Estimates, from a fitted model

# ML-estimated energy gap [eV]
Cd0.44Zn0.56GeAs2: 0.88
Ag1 Bi1 Cu1 S4 Sn1: 1.08
Li6PS5Br (space group F-43m): 3.70
As3 Bi3 In8 S3 Se9: 1.04
Cu2H2S2O7: 3.26
Bi4 Cl3 N1 S3 (space group P6_3mc): 1.46
Ge1 In2 S1: 0.81
As2Se2.67S0.33: 1.85
Co1 Gd2 O6 Sr1: 1.71
Ca2 Nb1 Nd1 O6: 3.94
Al1 In2 Sb3: 0.80
Ag1 Ge1 La3 O7: 3.89
Cl6 N1 Rb4 Sb1: 3.20
Cs2 O2 Sr1: 3.31
B2 Cl2 O11 S1: 6.60
KY0.95Sc0.05O2: 5.93